Estimates, from a fitted model

For each compound: ML-estimated volume per atom [Å³]; ML-estimated ΔH_f [eV per atom]
TmTh6As9, 24.5 -1.48
U₂OsN₂, 14.93 -1.07
ThSe₂I₆NF₅, 29.0 -1.29
Yb₃U₂Mn₄Si₁₂Pt₂₇, 15.93 -0.83
ThS2Ag2CO8, 14.17 -1.69
NpMnO₃F₆, 14.37 -2.52
Li2Cr2UO10, 14.15 -2.27
ThGe2, 22.9 -0.62
Cs2U3Se2O14, 18.67 -2.52
UN0.98P0.02Cl, 18.00 -2.03
K₁₇U₂Al₃O₁₉, 18.38 -2.41
MgPa₄O₁₁, 13.41 -3.81
KThPO, 22.8 -2.28
Th₂Al₀.₉Ga₀.₁H₂.₃, 17.45 -0.55
UPS₄, 23.9 -1.08
PaIn3Cu3O10, 11.67 -1.89
K₂PuCl₄O₂, 25.3 -2.26
BaMg₂H₈Pa, 11.90 -0.43
CsUGaAs₂O₁₀, 16.58 -2.19
TiUSb2O10, 13.30 -2.38
Np₃Ba₂S₂, 29.6 -1.25
Rb₂U₃F₄O₂₀, 16.92 -1.97
Th₂Nb₂O₉, 13.35 -3.52
FrPt₂I₉, 39.0 -0.41